crystal	symmetry	functional	largest frequency gap in the phonon band structure [cm^-1]
Na2UO2(BaO3)	P-4	ML-r²SCAN+U	64
Ca2BaF6	P21/c	ML-r²SCAN+U	6
TaO(PO4)	Pna21	ML-r2SCAN	203
hexagonal CsCr3Se3	P63/m, #176	ML-r2SCAN	12
monoclinic MnBeGaS3	Cm, #8	ML-r2SCAN	51
monoclinic AlCrTc2O8	P2/c, #13	ML-r²SCAN+U	6
BaY2S4	Pnma	ML-r²SCAN+rVV10	8
rhombohedral SnCaBi2O8	R-3, #148	ML-r2SCAN	58
orthorhombic calcium peroxide (CaO2)	Pnnm, #58	ML-r2SCAN	384
tetragonal TeMoO4	I41/amd, #141	ML-r2SCAN	85
monoclinic ScAs3Se6	P21/m, #11	ML-r²SCAN+rVV10	6
tetragonal Ta3Ga	P42/n, #86	ML-r2SCAN	10
rhombohedral InLuAsP	R3m, #160	ML-r²SCAN+rVV10	47
tetragonal SrFe2S2F4	I4/mmm, #139	ML-r2SCAN	14
rhombohedral ScTlS3	R-3m, #166	ML-r²SCAN+rVV10	6
hexagonal ordered Ba0.5Ca0.5As	P-6m2, #187	ML-r²SCAN+rVV10	19
BaCaAs2Te8	R-3	ML-r2SCAN	29
orthorhombic Zn7P10	Fdd2, #43	ML-r2SCAN	35
monoclinic Zn5Ir4Rh6O30	C2/m, #12	ML-r2SCAN	30
monoclinic CaZnSi2O6	C2/c, #15	ML-r2SCAN	110
orthorhombic Na2Zn2H2O3	P2221, #17	ML-r²SCAN+rVV10	1920
orthorhombic CaV6N12H4	Cmce, #64	ML-r2SCAN	2185
orthorhombic Sc7TiCo8Ge8	P212121, #19	ML-r2SCAN	1
MgTiVO4	Imma	ML-r²SCAN+U	3
orthorhombic La3ZrO6	Pmma, #51	ML-r2SCAN	13
orthorhombic gadolinium tungstate (Gd2W3O12)	Pba2, #32	ML-r2SCAN	345
cubic ZrAg3Sn	Pm-3m, #221	ML-r2SCAN	6
monoclinic Ni5O6	C2/m, #12	ML-r²SCAN+U	0
tetragonal Hf3Ge	P42/n, #86	ML-r2SCAN	23
LuHBrClO2	P4/nmm	ML-r2SCAN	2608
orthorhombic KDyCd2In4S10	P2221, #17	ML-r2SCAN	15
tetragonal In2TeSe4	I4/m, #87	ML-r²SCAN+rVV10	13